{"compound": "Ru2Mn5", "space_group": "P63/mmc", "method": "ML-r2SCAN", "color coordinate L*": 81.4}
{"compound": "Hf2 Pb2 Zn1", "space_group": "C2/m", "method": "ML-r2SCAN", "color coordinate L*": 78.2}
{"compound": "Au2 In2 Mg5 Rh3 Zr2", "space_group": "Cm", "method": "ML-r2SCAN", "color coordinate L*": 78.5}
{"compound": "Ca1 Ge2 In3 La2 Mn1", "space_group": "Amm2", "method": "ML-r2SCAN", "color coordinate L*": 78.8}
{"compound": "Cr3Ir", "space_group": "Cmcm", "method": "ML-r2SCAN", "color coordinate L*": 80.4}
{"compound": "Ga1 Mn3 Mo1 Y2", "space_group": "I4/mmm", "method": "ML-r2SCAN", "color coordinate L*": 77.4}
{"compound": "Al1 Ge3 N1", "space_group": "Pm3̄m", "method": "ML-r2SCAN", "color coordinate L*": 77.7}
{"compound": "Au3 Ni1 Si3", "space_group": "C2/m", "method": "ML-r2SCAN", "color coordinate L*": 79.6}
{"compound": "Cu5 Pd1 Zn2", "space_group": "Pbam", "method": "ML-r2SCAN", "color coordinate L*": 85.4}
{"compound": "Ba2Gd3Y3Ni6Ge7", "space_group": "C2/m", "method": "ML-r2SCAN", "color coordinate L*": 73.3}
{"compound": "Cs1 Ir3 K7 Rh3 Ru3 Ta3", "space_group": "Pmmm", "method": "ML-r2SCAN", "color coordinate L*": 71.1}
{"compound": "Co1 Fe1 Ge1 Ta1", "space_group": "F4̄3m", "method": "ML-r2SCAN", "color coordinate L*": 78.3}